Machine-learning estimates, not calculations

* alpha-quartz silica (No. 154), pair made of substitutional gallium on the silicon site and substitutional yttrium on the silicon site: ML-HSE06 E_bind ((Ga(Si)–Y(Si))^2- formed from Ga(Si)^- + Y(Si)^-, positive = bound) -1.15 eV
* monoclinic hafnium oxide (No. 14), pair made of substitutional niobium on the hafnium site and an interstitial nickel atom: ML-predicted HSE06 E_bind ((Nb(Hf)–Ni(i))^0 formed from Nb(Hf)^0 + Ni(i)^0, positive = bound) 0.41 eV
* beta-gallium oxide, pair made of substitutional aluminum on the gallium site and substitutional strontium on the gallium site: surrogate HSE06 E_bind (neutral defects, positive = bound) 0.13 eV
* indium phosphide (InP), pair made of an interstitial hydrogen atom and an interstitial potassium atom: ML-estimated HSE06 E_bind (neutral defects, positive = bound) 0.72 eV
* 4H-SiC (P63mc), Al on Si's site next to Sn on C's site: ML-estimated HSE06 E_bind ((Al(Si)–Sn(C))^0 formed from Al(Si)^- + Sn(C)^+, positive = bound) 0.86 eV
* silicon (Si), pair made of substitutional sulfur and an interstitial chromium atom: estimated HSE06 E_bind ((S(Si)–Cr(i))^2+ formed from S(Si)^+ + Cr(i)^+, positive = bound) 0.43 eV
* gallium nitride (GaN), pair made of substitutional phosphorus on the nitrogen site and substitutional strontium on the gallium site: surrogate HSE06 E_bind (EF = Ev + Eg/2, positive = bound) -0.47 eV
* baddeleyite (zirconia), pair made of substitutional calcium on the zirconium site and an interstitial chromium atom: estimated HSE06 E_bind ((Ca(Zr)–Cr(i))^+ formed from Ca(Zr)^2- + Cr(i)^3+, positive = bound) 1.83 eV
* tetragonal strontium titanate, pair made of substitutional beryllium on the titanium site and substitutional chlorine on the oxygen site: surrogate HSE06 E_bind ((Be(Ti)–Cl(O))^+ formed from Be(Ti)^0 + Cl(O)^+, positive = bound) 0.91 eV
* boron nitride (BN) (No. 216), pair made of substitutional oxygen on the nitrogen site and an interstitial lithium atom: ML-predicted HSE06 E_bind (n-type limit, EF = Ec, positive = bound) 2.05 eV
* gallium arsenide (GaAs), pair made of substitutional lutetium on the gallium site and substitutional tin on the gallium site: ML-estimated HSE06 E_bind ((Lu(Ga)–Sn(Ga))^+ formed from Lu(Ga)^0 + Sn(Ga)^+, positive = bound) -0.02 eV
* theta-alumina, pair made of substitutional phosphorus on the oxygen site and substitutional phosphorus on the oxygen site: estimated HSE06 E_bind ((P(O)–P(O))^2- formed from P(O)^- + P(O)^-, positive = bound) -0.03 eV
* HZO (HfZrO4) (No. 7), pair made of substitutional germanium on the zirconium site and substitutional titanium on the hafnium site, an ordered alloy: ML-HSE06 E_bind (EF = Ev + Eg/2, positive = bound) 0.23 eV
* fluorite calcium fluoride, pair made of substitutional beryllium on the calcium site and substitutional lanthanum on the calcium site: ML-estimated HSE06 E_bind ((Be(Ca)–La(Ca))^+ formed from Be(Ca)^0 + La(Ca)^+, positive = bound) 0.35 eV
* rhombohedral lanthanum aluminate (No. 167), pair made of substitutional fluorine on the oxygen site and substitutional lutetium on the lanthanum site: surrogate HSE06 E_bind (p-type limit, EF = Ev, positive = bound) -0.07 eV
* β-silicon nitride (No. 176), pair made of substitutional gallium on the silicon site and substitutional zirconium on the silicon site: estimated HSE06 E_bind ((Ga(Si)–Zr(Si))^3- formed from Ga(Si)^- + Zr(Si)^2-, positive = bound) -0.98 eV